# Output of a DFT surrogate for possibly hypothetical materials

Crystal & Symmetry & System & Functional & Remark & Result \\
\hline
NaCl(110) (rock salt structure) with a Cr(110) overlayer & - & - & ML-r²SCAN+rVV10 & this method failed a lab check & work of separation 0.74 J/m^2 \\
NdTe3 & Cmcm & (010) surface & ML-r²SCAN+rVV10 & - & WF 5.11 eV \\
Ti5Cu2S10 & P-1 & (100) surface & ML-r²SCAN & - & r²SCAN adsorption energy of S -0.07 eV \\
AuCuS4 & P2/c & - & ML-r²SCAN & - & static ε_r 18.1 \\
Ag2GeSeS2 & Cmc2_1 & La-on-Ag substitution & an ML model of the study of a defect (r²SCAN, against HSE06's band edges) & further charges may be stable & mid-gap defect formation energy in the most favourable chemical-potential limit 1.74 eV \\
In0.1875Ga0.8125As0.9375P0.0625/InAlAs (In fraction 0.0625) on GaAs(110) & - & - & ML-HSE06 + SOC & this method failed a lab check & band offset VBM(In0.1875Ga0.8125As0.9375P0.0625) − VBM(In0.0625Al0.9375As) 0.55 eV \\
LaAu2Ga & P63/mmc & (10-12) surface & ML-r²SCAN & - & WF 3.51 eV \\
BiInNb & Cmce & - & ML-r²SCAN & - & formation enthalpy -0.04 eV/atom \\
MoPoTe & P6_3mc & - & ML-r²SCAN+rVV10 & - & estimated electronic band gap 0.86 eV \\
CAsOF7 & P6_3/mmc & temperature: 300 K & ML-r²SCAN & - & isotopically pure κ_ph 0.95 W m-1 K-1 \\
crystalline ReTi on a-HfO2 & - & - & ML-r²SCAN & a learned potential made the glass; this method failed a lab check & Φ_m,eff 3.96 eV \\
Rh2BiZnScSr & P6_3mc & - & ML-r²SCAN & - & estimated electronic band gap 0.00 eV \\
SiO2–La2O3–TiO2 glass (84 mol% SiO2, 10.5 mol% La2O3, 5.5 mol% TiO2) & - & - & an ML model of a learned potential & - & density ρ 3.01 g/cm³ \\
SrFe2O6 & P42nm & - & ML-HSE06 & - & clamped-ion dielectric permittivity ε(∞) 8.1 \\
Mn(IO3)2 & P21 & (11-1) surface, from the bulk band edges & ML-HSE06 & - & ionization potential (IP) 6.90 eV \\
Ge4H10Cl2FeB2 & C2/c & - & ML-r²SCAN+rVV10 & without LO-TO splitting & ω_max(Γ) 2759 1/cm \\
Co5WSc4 & R-3m & - & ML-r²SCAN, quasi-harmonic to first order & - & r²SCAN orientation-averaged coefficient of linear thermal expansion at 300 K 8.9 ×10⁻⁶ K⁻¹ \\
Cu alloyed with O (T = 500 K) & - & - & ML-r²SCAN & - & GB segregation free energy -0.87 eV \\
MgH2(100)/Cu2GeS3(010) junction, lattice match 2 & - & - & ML-r²SCAN+rVV10 & this method failed a lab check & work of separation 0.92 J/m^2 \\
Be2SiC2 & P6_3mc & interstitial H & ML-r²SCAN with HSE06 band edges & further charges may be stable & charge-state transition level (+/0) referenced to the VBM 1.68 eV \\
Ta3Lu on a-SiO2 & - & - & ML-r²SCAN & a learned potential made the glass & work of adhesion W_ad for rigid separation 2.86 J/m^2 \\
Ta2C on a Si(111) substrate & - & - & ML-r²SCAN with HSE06 band edges & this method failed a lab check & n-type barrier height 0.39 eV \\
Ir6Ru2B & Fm-3m & (311) surface & ML-PBEsol & - & WF 5.28 eV \\
ordered Hf0.75Zr0.25O2 & P2 & Nb-on-Hf substitution & ML-r²SCAN with HSE06 band edges & further charges may be stable & charge-state transition level (+/0) referenced to the VBM 3.92 eV \\
Sn2TiO4 & P4_2/mbc & - & ML-r²SCAN+rVV10, averaged at 300 K & - & direction-averaged hole mass 1.04 m₀ \\
Zn3Tc2Ca & P6/mmm & - & ML-r²SCAN & - & estimated electronic band gap 0.00 eV \\
Co9Ti2Sc & R-3m & - & ML-r²SCAN & - & ħω_p 3.01 eV \\
MoSi2(101) (molybdenum disilicide structure) with a W(110) overlayer & - & - & ML-r²SCAN+rVV10 & this method failed a lab check & work of separation 4.72 J/m^2 \\
CuZrGdSiGe3 & P-3m1 & - & ML-r²SCAN & - & ħω_p 3.10 eV \\
NaSr3Sm3Si6O20 & Ama2 & - & ML-r²SCAN & - & effective hole mass 12.7 m₀ \\
Sn2O3 & R-3c & N-on-O substitution & ML-r²SCAN with HSE06 band edges & further charges may be stable & charge-state transition level (0/-) referenced to the VBM 0.79 eV \\
Ag2La6CN & P2_1/c & - & ML-r²SCAN & - & formation enthalpy -0.49 eV/atom \\